| formula | theory | remark | interfacial cleavage energy [J/m²] |
|---|---|---|---|
| ZnTiO<sub>3</sub>(0001)–Ni(001) interface | ML-r²SCAN+rVV10 | this method failed a lab check | 1.49 |
| GaPO<sub>4</sub>(01−12)–Ni(111) interface | ML-r²SCAN+rVV10 | this method failed a lab check | 1.11 |